Estimates for ideal, clean interfaces

formula  theory  remark  work of separation [J/m^2]
AgAlTe2(110) covered by Nb(110)  ML-estimated r2SCAN+rVV10  this method failed a lab check: work of separation  2.1
Sb2Te3(0001) covered by tetragonal ZrO2(100)  ML-estimated r2SCAN+rVV10  -  0.5